Q: What does ML-r2SCAN+rVV10 give for Ba2HfMgSe5 (space group Cmc2_1, orthorhombic) (300 K)?
A: The frequency ω at which the normalized cumulative κ_L reaches 50% is 33.2 1/cm.

Task: estimate the ML-r2SCAN+U result for TiWO3 (space group P21/c) (at 300 K).
Answer: frequency ω at which the normalized cumulative κ_L reaches 50% 65.7 1/cm

Task: estimate the ML-r2SCAN result for ordered Na0.5Li0.5ScO2 (space group C2, monoclinic) (300 K).
Answer: frequency ω at which the normalized cumulative κ_L reaches 50% 90 1/cm

Task: estimate the ML-r2SCAN+rVV10 result for BaSb2Se4 (space group C2/m, monoclinic) (300 K).
Answer: frequency ω at which the normalized cumulative κ_L reaches 50% 28.7 1/cm

Q: What does ML-r2SCAN give for Na2PtS2 (space group Immm, orthorhombic) (300 K)?
A: The frequency ω at which the normalized cumulative κ_L reaches 50% is 61.5 1/cm.

Q: What does ML-r2SCAN+rVV10 give for BaPS4 (space group P-1, triclinic) (300 K)?
A: The frequency ω at which the normalized cumulative κ_L reaches 50% is 29.0 1/cm.

Q: What does ML-r2SCAN give for Lu2ScAl5O12 (space group I41/acd) (at 300 K)?
A: The frequency ω at which the normalized cumulative κ_L reaches 50% is 57.8 1/cm.

Q: What does ML-r2SCAN give for PdSe2Th (space group P2_1/c, monoclinic) (300 K)?
A: The frequency ω at which the normalized cumulative κ_L reaches 50% is 28.3 1/cm.

Task: estimate the ML-r2SCAN result for BaYInWO6 (space group R3m) (at 300 K).
Answer: frequency ω at which the normalized cumulative κ_L reaches 50% 51.0 1/cm

Q: What does ML-r2SCAN+U give for Sr6Ca2Fe5S3O13 (space group P2/m) (at 300 K)?
A: The frequency ω at which the normalized cumulative κ_L reaches 50% is 61.0 1/cm.

Q: What does ML-r2SCAN+rVV10 give for Ba3Bi2Hg2Se14Ta2 (space group P-1, triclinic) (300 K)?
A: The frequency ω at which the normalized cumulative κ_L reaches 50% is 19.7 1/cm.

Q: What does ML-r2SCAN give for Mg2O3Sr (space group Immm, orthorhombic) (300 K)?
A: The frequency ω at which the normalized cumulative κ_L reaches 50% is 111 1/cm.

Task: estimate the ML-r2SCAN+rVV10 result for Cd4Mg6Se11Si4 (space group I-4m2, tetragonal) (300 K).
Answer: frequency ω at which the normalized cumulative κ_L reaches 50% 35.6 1/cm

Task: estimate the ML-r2SCAN result for AuBaF8Lu (space group P2_12_12, orthorhombic) (300 K).
Answer: frequency ω at which the normalized cumulative κ_L reaches 50% 32.1 1/cm

Q: What does ML-r2SCAN give for RbGaO2 (space group R-3m) (at 300 K)?
A: The frequency ω at which the normalized cumulative κ_L reaches 50% is 86.7 1/cm.

Q: What does ML-r2SCAN+rVV10 give for Ba2BeSe3 (space group Pnma) (at 300 K)?
A: The frequency ω at which the normalized cumulative κ_L reaches 50% is 38.8 1/cm.

Q: What does ML-r2SCAN give for AlNaSe2 (space group Pm, monoclinic) (300 K)?
A: The frequency ω at which the normalized cumulative κ_L reaches 50% is 62.0 1/cm.

Q: What does ML-r2SCAN+rVV10 give for Br2Cu2O4Sr3 (space group Pnnm, orthorhombic) (300 K)?
A: The frequency ω at which the normalized cumulative κ_L reaches 50% is 63.8 1/cm.

Q: What does ML-r2SCAN give for MgNb6O16 (space group Pm) (at 300 K)?
A: The frequency ω at which the normalized cumulative κ_L reaches 50% is 67.0 1/cm.

Q: What does ML-r2SCAN+U+rVV10 give for Cl3RbZn (space group Fdd2, orthorhombic) (300 K)?
A: The frequency ω at which the normalized cumulative κ_L reaches 50% is 25.5 1/cm.

Q: What does ML-r2SCAN+rVV10 give for Al2GaAs3 (space group I-4m2) (at 300 K)?
A: The frequency ω at which the normalized cumulative κ_L reaches 50% is 57.8 1/cm.

Task: estimate the ML-r2SCAN result for InMgSbTe (space group R3m, rhombohedral) (300 K).
Answer: frequency ω at which the normalized cumulative κ_L reaches 50% 32.2 1/cm

Q: What does ML-r2SCAN give for MgB2C2 (space group Pnnm) (at 300 K)?
A: The frequency ω at which the normalized cumulative κ_L reaches 50% is 246 1/cm.

Q: What does ML-r2SCAN+rVV10 give for Ca2GaSbSe5 (space group Cmc2_1, orthorhombic) (300 K)?
A: The frequency ω at which the normalized cumulative κ_L reaches 50% is 40.3 1/cm.